| crystal | functional | remark | electron barrier [eV] |
|---|---|---|---|
| single-layer PtTe2/Mg(10-10) | ML-r2SCAN+rVV10 with HSE06 band edges | this method failed a lab check | 0.81 |
| single-layer α-In2Se3 (tetrahedral In down)/Ag(111) | ML-r2SCAN+rVV10 with HSE06 band edges | this method failed a lab check | 0.17 |
| single-layer Sb2Te3/TaN(110) | ML-r2SCAN+rVV10 with HSE06 band edges | this method failed a lab check | -0.16 |
| single-layer MoSe2/CoSi2(111) | ML-r2SCAN+rVV10 with HSE06 band edges | this method failed a lab check | 1.23 |